Predictions of a model fitted to DFT for known or invented materials:

Q: What does ML-r2SCAN+rVV10 give for CuInS2(110) [I-42d] covered by Al2O3(100) [C2/m] (remark: this method failed a lab check)?
A: The work of separation is 0.39 J/m².